Estimated by a model fitted to DFT

P63/mmc Zr(10-10) on P-3m1 Rb2PtC2(10-10) by ML-estimated r²SCAN+rVV10 (remark: this method failed a lab check: work of separation) => work of separation (WoS) 0.9 J/m²
CsCl-type NdCd (100)/hexagonal SrCuAs (10-10) junction by ML-estimated r²SCAN+rVV10 (remark: this method failed a lab check: work of separation) => work of separation (WoS) 1.5 J/m²
hcp Lu (0001)/hexagonal NbSe2 (0001) junction by ML-estimated r²SCAN+rVV10 => work of separation (WoS) 3.7 J/m²
orthorhombic ZrSi (001)/antiperovskite Ti3AlN (111) junction by ML-estimated r²SCAN+rVV10 => work of separation (WoS) 3.4 J/m²
cubic YSe (100)/tetragonal LaOBr (001) junction by ML-estimated r²SCAN+rVV10 (remark: this method failed a lab check: work of separation) => work of separation (WoS) 0.8 J/m²
hexagonal HfB2 (11-20)/tetragonal ZrO2 (100) junction by ML-estimated r²SCAN+rVV10 (remark: this method failed a lab check: work of separation) => work of separation (WoS) 3.3 J/m²
Pm-3m LaPb3(100) on I41/a CaMoO4(101) by ML-estimated r²SCAN+rVV10 (remark: this method failed a lab check: work of separation) => work of separation (WoS) 1 J/m²
orthorhombic YSi (010)/413 MAX phase AlTi4N3 (0001) junction by ML-estimated r²SCAN+rVV10 => work of separation (WoS) 2.6 J/m²